At the ML-r²SCAN with HSE06's shift level, melt-quenched amorphous (Al$_2$O$_3$)$_{0.309}$(SiO$_2$)$_{0.353}$(K$_2$O)$_{0.162}$(GeO$_2$)$_{0.176}$ (remark: a learned potential made the glass; this method failed a lab check) shows an estimated Tauc gap of 5.31 eV.
According to ML-DFT-r2SCAN, a stack with a mixed oxide of lanthanum (50%) and promethium (50%) between amorphous SiO$_2$ and amorphous HfO$_2$ (remark: a learned potential made the glass; this method failed a lab check; the HfO2 is largely crystalline) has a threshold shift of -0.608 V.
At the ML-DFT-r2SCAN level, CrUOSe$_2$ in C2/m shows a formation energy of -1.87 eV per atom.
At the ML-r²SCAN with HSE06 band edges level, the NiSi$_2$/GaN(0001) interface (remark: this method failed a lab check) shows an electron barrier of 0.53 eV.
According to ML-r²SCAN, quasi-harmonic to first order, LaNiPN in P4/nmm has a mean linear thermal expansion at 300 K by r2SCAN of 9.8 10⁻⁶/K.
At the ML-DFT-r2SCAN level, the (010) surface of AgAuF5 in P-1 (from the bulk band edges) shows an ionization energy of 8.26 eV.
At the ML-DFT-r2SCAN level, Mg$_5$AsPO$_{12}$ in P$\bar{1}$ shows a hole mass of 9.2 m_e.
At the ML-r²SCAN+rVV10 level, melt-quenched amorphous Ta$_2$O$_5$–Lu$_2$O$_3$ (96 mol% Ta$_2$O$_5$, 4 mol% Lu$_2$O$_3$) (remark: a learned potential made the glass) shows a density of 7.56 g/cm³.
At the ML-r²SCAN+rVV10 level, SrHfSnS$_4$ (strontium hafnium tin sulfide) in Pnma shows a shear modulus of 28.3 GPa.
At the ML-r²SCAN on a learned potential's paths level, Re diffusion via vacancies in Cu$_2$NiSn$_5$Re$_2$ intermetallic in P4/mbm (path: the easiest) shows a migration barrier of 2.42 eV.
At the ML-DFT-HSE06 level, K$_2$AgTaSe$_4$ (potassium silver tantalum selenide) in Fddd shows an estimated band gap of 2.88 eV.
According to ML-r²SCAN+rVV10, bilayer Nb$_2$TeS$_6$ (remark: this method failed a lab check) has a work of separation of 0.316 J/m².
At the ML-DFT-r2SCAN level, amorphous Zn44Sn21Si20W15 oxide (remark: a learned potential made the glass) shows a static dielectric constant of 11.3.
According to ML-DFT-HSE06, a N dopant on an O site (N$_\text{O}$) in Sn(SeO$_3$)$_2$ in P2$_1$/c (remark: further charges may be stable) has a transition level above valence band (+1/0) of 1.58 eV.
At the ML-r²SCAN+rVV10 with HSE06 band edges level, monolayer MoSe2 on CoSi2(111) (remark: this method failed a lab check) shows an electron barrier of 1.23 eV.
At the ML-r²SCAN+rVV10 level, Hf$_2$TeO$_6$ in P$\bar{3}$1m shows an estimated band gap of 2.10 eV.
At the ML-r²SCAN+rVV10 level, a neutral S vacancy (V$_\text{S}$) in InSiPS in Pmn2$_1$ (S-rich chemical potentials) shows a formation energy of 2.54 eV.
At the ML model of a dielectric-dependent hybrid+SOC level, Ca$_{0.5}$Pb$_{0.5}$Zr$_{0.75}$Sn$_{0.25}$O$_3$/Sr$_{0.5}$Ba$_{0.5}$HfO$_3$, coherently strained to (001)-oriented YScO$_3$ (remark: this method failed a lab check) shows an electron barrier from the first layer into the second of 0.10 eV.
At the ML-r²SCAN+rVV10 with HSE06 band edges level, Ag on K's site in K3Rb2Au15Se5S5 in Cc (remark: further charges may be stable) shows a transition level above valence band (0/-1) of 2.03 eV.
At the ML-DFT-r2SCAN level, the (001) surface of ZnFe$_2$S$_4$ (zinc iron sulfide) in C2 (from the bulk band edges) shows an ionization energy of 6.31 eV.
According to ML-r²SCAN+rVV10 with HSE06 band edges, a SnO$_2$(110)/rhombohedral CuAlO$_2$(11$\bar{2}$0) junction, fit 2 has a valence offset (film less substrate) of -2.34 eV.
At the ML-DFT-r2SCAN level, the ScAg/InGaAs$_2$(001) interface shows an interface energy of -1.02 J/m².
At the ML-DFT-r2SCAN level, CaAg$_2$Ge (calcium silver germanide) in Cmc2$_1$ shows an estimated band gap of 0.00 eV.
According to ML-r²SCAN+rVV10 on a learned potential's paths, As migration by the vacancy mechanism in As2Se3 in R3c (charge: 2, path: the easiest) has a migration barrier of 0.76 eV.
At the ML-DFT-HSE06 level, ZnNiCr$_2$O$_8$ (zinc nickel chromium oxide) in C2/m shows an electronic permittivity of 4.21.
At the ML-r²SCAN+rVV10 with HSE06 band edges level, TaO$_2$(100) on top of Mg$_4$Ta$_2$O$_9$(0001) (remark: this method failed a lab check) shows an electron barrier of 3.37 eV.
At the ML-DFT-r2SCAN level, a largely disordered AgAl gate electrode on amorphous Al$_2$O$_3$ (remark: a learned potential made the glass; this method failed a lab check) shows an effective work function of 3.74 eV.
At the ML model of the study of adsorption in HSE06 (starting from r²SCAN's structures) level, the (100) surface of SiP in I4/m shows an adsorption energy of H by HSE06 of 0.37 eV.
At the ML-DFT-r2SCAN level, Y3V5Fe3Si10 in Cmmm shows a shear modulus of 106 GPa.
At the ML-DFT-r2SCAN level, amorphous Ni89Y11 oxide (remark: a learned potential made the glass) shows an estimated gap with tail states of 2.84 eV.
According to an ML model of the study of adsorption in HSE06+D4 (starting from r²SCAN's structures), the (112) surface of WSe$_3$ (tungsten selenide) in I4/mmm has an adsorption energy of H by HSE06+D4 of -0.21 eV.
At the ML-DFT-r2SCAN level, a PdSb gate electrode on amorphous ZrO$_2$ (remark: a learned potential made the glass; this method failed a lab check) shows an effective work function of 4.69 eV.